Estimates, from a fitted model

# ML-estimated thermal conductivity κ [W/(m K)]; ML-estimated linear thermal expansion coefficient [10⁻⁶/K]; ML-estimated volume per atom [Å³/atom]; ML-estimated isotropic shear modulus [GPa]; ML-estimated Debye characteristic temperature [kelvins]
Mg<sub>2</sub>Ge<sub>0.32</sub>Si<sub>0.68</sub>: 3.99, 14, 21, 47.5, 535
TlBiPbSe3: 0.66, 18, 29, 21.9, 160
PtCoBi: 7.7, 14, 17.5, 35.3, 188
AlCd<sub>3</sub>Si<sub>3</sub>As<sub>7</sub>: 3.06, 5.8, 23, 33.8, 283
Sm<sub>3</sub>Sc<sub>5</sub>O<sub>12</sub>: 3.43, 9, 12.6, 87, 549
TiRuW<sub>2</sub>O<sub>10</sub>: 2.21, 2.2, 13.2, 49.6, 379
Sr<sub>2</sub>NbBiO<sub>6</sub>: 1.23, 10, 14.7, 51, 356
Ca<sub>2</sub>MgP<sub>2</sub>: 2.96, 13, 24, 33.9, 415
K<sub>3</sub>Yb<sub>6</sub>Ge<sub>6</sub>IO<sub>26</sub>: 2.80, 8, 14.3, 42.7, 376
Al<sub>0.92</sub>Ga<sub>0.08</sub>N: 31.8, 4.1, 10.5, 126, 906
orthorhombic KAg<sub>2</sub>I<sub>3</sub> (space group Pnma): 0.181, 35, 36, 5.6, 103
SnNi<sub>2</sub>: 29.7, 15, 13.5, 49.5, 309
TiCoBi: 13.6, 10, 18.0, 62, 320
Sr4GdB3O10: 1.53, 9, 13.6, 40.1, 408
InSbO<sub>3</sub>: 3.52, 12, 15.4, 28.1, 282
Sr4ErFe3O10: 3.14, 10, 13.7, 55, 414
Mg<sub>0.79</sub>Li<sub>0.21</sub>: 110, 31, 22, 17.5, 402
Ga4CoSe8: 2.32, 10, 24, 23.1, 245
K3NiI5: 0.68, 36, 40, 5.1, 119
Eu2Cu6V5: 13.9, 13, 16.4, 39.0, 270
Li<sub>7</sub>P<sub>10</sub>: 3.73, 18, 17.2, 24.0, 422
SiAg2S3: 0.274, 10, 21, 15.8, 221
Ba<sub>2</sub>EuGaO<sub>5</sub>: 2.48, 10, 16.2, 46.0, 329
CoCu<sub>2</sub>S<sub>2</sub>: 1.79, 13, 14.9, 37.8, 288